Approximate values from a learned model for known or invented materials.

Formula	Space group	Case	Theory	Remark	Result
LaRhGe$_2$(001) slab	Immm	-	ML-DFT-r2SCAN	-	E$_{surf}$ 1.16 J/m²
Be$_2$(BO$_3$)(NO$_3$)	C2	$\mathrm{V_{B}}$	ML-r2SCAN+rVV10 with HSE06 band edges	further charges may be stable	(0/−1) thermodynamic transition level above the valence band edge 2.76 eV
amorphous GeO$_2$–Al$_2$O$_3$ (83.7 mol% GeO$_2$, 16.3 mol% Al$_2$O$_3$)	-	-	an ML model of a learned potential	-	volumetric mass density 3.18 g/cm^3
MgSe0.4375Te0.5625/In0.4375Ga0.5625Sb on GaSb(001)	-	-	ML-HSE06 + spin-orbit coupling	this method failed a lab check	hole barrier from the first layer into the second layer -1.75 eV
amorphous Zr$_{68}$N$_{27}$O$_5$ (ρ = 2.511 g/cm³)	-	-	ML-DFT-r2SCAN	a learned potential made the glass	static k value 17.8
Fe6Pt2C	Cmmm	-	ML-DFT-r2SCAN	-	estimated VBM–CBM gap 0.00 eV
TlIn$_5$Se$_8$	C2/m	$\mathrm{V_{Se}}$, in the growth environment that most promotes this defect	ML-r2SCAN+rVV10 with HSE06 band edges	further charges may be stable	formation energy ΔE$_f$ with the Fermi level at the center of the bandgap 0.51 eV
film of TiIr on Si(001)	-	-	ML-DFT-r2SCAN	-	interface energy per unit area 0.55 J/m²
Bi$_{74}$Sb$_{26}$ glass	-	-	ML-r2SCAN+rVV10	a learned potential made the glass	formation energy 0.05 eV per atom
Pb$_5$SnGa$_6$S$_{15}$	Ama2	-	ML-DFT-r2SCAN	-	electron band mass 1.31 mₑ
amorphous HfO$_2$-Sc$_2$O$_3$ (molar ratio 94.2:5.8)	-	-	ML-r2SCAN+rVV10	a learned potential made the glass	Young's modulus E 150 GPa
amorphous C$_{79}$Ni$_{12}$Si$_9$ (ρ = 3.046 g/cm³)	-	-	ML-r2SCAN+rVV10	a learned potential made the glass	Young's modulus E 456 GPa
amorphous Hf76Ca13Ge11 oxide	-	-	ML-DFT-r2SCAN	a learned potential made the glass	static k value 16.8
Al$_{0.5625}$Ga$_{0.4375}$As$_{0.4375}$P$_{0.5625}$/GaAs heterojunction, coherently strained to (001)-oriented GaP	-	-	ML-HSE06 + spin-orbit coupling	this method failed a lab check	hole barrier from the first layer into the second layer -0.70 eV
HfZnBAs(001) slab	P4/nmm	-	ML-r2SCAN+rVV10	-	workfunction 4.87 eV
NaB$_3$Se$_5$	Pna2$_1$	$\mathrm{Se_{Na}}$	ML-r2SCAN+rVV10 with HSE06 band edges	further charges may be stable	(+1/0) thermodynamic transition level above the valence band edge 0.87 eV
RbPrZrCuBi3Se9	Cmcm	-	ML-r2SCAN+rVV10	-	direction-averaged phonon thermal conductivity of the isotopically pure crystal at 300 K from the Boltzmann transport equation with r2SCAN 0.78 W/m·K
C34H24F6MnN4O8	P-1	-	ML-r2SCAN+rVV10	-	effective mass of a hole (m*$_h$) 30.8 mₑ
Sc$_2$InGa$_4$N$_7$(10-10) slab	P-3m1	-	ML-DFT-r2SCAN	-	ionization potential 4.76 eV
Mg$_2$HgTe$_3$	Cc	$\mathrm{Er_{Hg}}$	ML-DFT-HSE06	further charges may be stable; 4f levels left out	(0/−1) thermodynamic transition level above the valence band edge 1.94 eV
Eu$_3$Y$_4$Ge$_4$	I-43m	-	ML-DFT-r2SCAN	-	modulus of rigidity 30.8 GPa
β-Ga2O3/β-AlGaO3 on β-In0.25Ga1.75O3(−201)	-	-	an ML model of a dielectric-dependent hybrid + spin-orbit coupling	this method failed a lab check	electron barrier from the first layer into the second layer 0.81 eV
Zn$_2$CuO$_2$I$_2$ bilayer	-	-	ML-r2SCAN+rVV10	this method failed a lab check	work of separation 0.253 J/m²
amorphous Al$_2$O$_3$–Y$_2$O$_3$–SiO$_2$ (32.8 mol% Al$_2$O$_3$, 27.2 mol% Y$_2$O$_3$, 40 mol% SiO$_2$)	-	-	ML-DFT-HSE06	a learned potential made the glass	estimated E$_g$ including tail states 5.51 eV